Neural-network predictions for possibly hypothetical materials (not first-principles results).

When a-LaZrOxNy (La:Zr = 61:39, O:N = 50:50) is calculated with ML-r2SCAN (remark: a learned potential made the glass), the εs is 28.1. We ran ML-r2SCAN+rVV10 with HSE06 band edges on the hexagonal Si₃N₄(11-20)/tetragonal Ba₂PbO₄(110) heterointerface and found that its barrier height for holes going from Si₃N₄ to Ba₂PbO₄ is 0.33 eV. When 1T-TaSe₂/MoSe₂ monolayer is calculated with ML-r2SCAN+rVV10, the unrelaxed work of adhesion is 0.30 J/m^2. We ran ML-r2SCAN+rVV10 on amorphous Se56Zn28Ga16 oxide (remark: a learned potential made the glass) and found that its formation energy per atom (E_form) is -1.39 eV per atom. When a magnesium substitutional on lanthanum in BiLaTe₃ (R3m, #160) is calculated with ML-HSE06 (remark: further charges may be stable), the acceptor ionization energy (0/−) is 0.01 eV. We ran ML-r2SCAN on the amorphous SiO₂/HfO₂ interface modified by a layer of gallium oxide (remark: a learned potential made the glass; this method failed a lab check; the HfO2 is largely crystalline) and found that its ΔVth is 0.134 V. When the orthorhombic Pt₃Ge₂(100)/tetragonal AlGaAs₂(100) [zincblende (110)] interface is calculated with ML-r2SCAN+rVV10 with HSE06 band edges (remark: this method failed a lab check), the Ec − EF at the interface is 1.08 eV. When a-SiCaAlOxNy (Si:Ca:Al = 71:19:10, O:N = 77:23) is calculated with ML-r2SCAN+rVV10 (remark: a learned potential made the glass), the formation energy per atom (E_form) is -2.60 eV per atom.